According to ML-r2SCAN with HSE06 band edges, Hf on F-terminated diamond(001) (remark: this method failed a lab check) has a φBn of 0.7 eV.
According to ML-r2SCAN with HSE06 band edges, a ScPd2Ga/AlSb(001) Schottky contact (remark: this method failed a lab check) has a φBn of 0.8 eV.
According to ML-r2SCAN with HSE06 band edges, a MgIr2/4H-SiC(0001) Schottky contact (remark: this method failed a lab check) has a φBn of 1.4 eV.
According to ML-r2SCAN with HSE06 band edges, a NbRh/Si(111) Schottky contact, with Ga segregation (remark: this method failed a lab check) has a φBn of 0.6 eV.